ML-DFT-r2SCAN predicts that the Si(100)–Ag3In interface has a specific interfacial energy of 0.88 J m-2.